| Formula | Symmetry | Case | Method | Remark | Result |
|---|---|---|---|---|---|
| Co(0001) on WB(112) (α-MoB structure) | - | - | ML-r²SCAN+rVV10 | this method failed a lab check | ideal work of separation 4.37 J m-2 |
| monolayer MoS2 on Sb(0001) | - | - | ML-r²SCAN+rVV10 with HSE06 band edges | this method failed a lab check | n-type SBH 0.21 eV |
| Sr4ZrRu3O12 | R-3m | neutral vacancy on the strontium sublattice (V(Sr)), at the Sr-rich extreme | ML-r2SCAN meta-GGA | - | energy of formation 5.97 eV |
| AlCrWO6 | P4_2nm | - | ML-HSE06 hybrid DFT | - | high-frequency dielectric constant 4.97 |
| tetragonal Sn(100)/antiperovskite Na3OCl(100) stack | - | - | ML-r²SCAN+rVV10 with HSE06 band edges | this method failed a lab check | n-type SBH 0.52 eV |
| interface of GaSb with In0.875Al0.125As on Zn0.125Cd0.875Se(001) | - | - | ML-HSE06 + SOC | this method failed a lab check | electron barrier from GaSb into In0.875Al0.125As -0.81 eV |
| Sc3TiO2N2 | R-3m | - | ML-r2SCAN meta-GGA | - | ωp 4.48 eV |
| SrTl3Ga3Hg3Te10 | I-42m | vacancy on the tellurium sublattice (V(Te)), Δμ at the growth limit of lowest defect ΔHf | ML-r²SCAN+rVV10 with HSE06 band edges | further charges may be stable | formation energy with the Fermi level at midgap 1.13 eV |
| KCeAgSe3 | P-1 | - | ML-r²SCAN+rVV10 | - | CBM effective mass 40 m_e |
| interface of SrZr0.25Sn0.75O3 with SrZrO3 on KTaO3(001) | - | - | an ML model of a dielectric-dependent hybrid + SOC | this method failed a lab check | hole barrier from SrZr0.25Sn0.75O3 into SrZrO3 -0.18 eV |
| HoAlGe | Cmcm | - | ML-DFT (PBEsol) | - | bulk resistivity at room temperature 17.3 micro-ohm cm |
| V2Cu3BiO10 | R3 | oxygen self-interstitial (O(i)) | ML-r²SCAN with HSE06 band edges | further charges may be stable | (+1/0) charge transition level above the VBM 0.79 eV |
| Ti3Ta2C5 | R-3m | - | ML-DFT (PBEsol) | - | incompressibility 300 GPa |
| Bi(0001) on CoSi(110) (FeSi structure) | - | - | ML-r²SCAN+rVV10 | this method failed a lab check | ideal work of separation 0.90 J m-2 |
| Ca3V2O8 | R-3m | - | ML-r2SCAN meta-GGA | - | incompressibility 105 GPa |
| amorphous Si63B37 oxynitride with 6% N | - | - | ML-r²SCAN with HSE06's shift | a learned potential made the glass; this method failed a lab check | estimated Eg (Tauc) 6.89 eV |